A fitted model's guesses for known or invented materials

At the ML-r²SCAN+rVV10 level, Bi(0001)/Ta-ended CuAl2-structured Ta2B(001) (remark: this method failed a lab check) shows a work of separation W_sep of 1.95 J m⁻².

According to ML-RPBE, the (100) surface of SrCuGa (P21/c) has a RPBE ΔE_ads(*S) of -2.17 eV.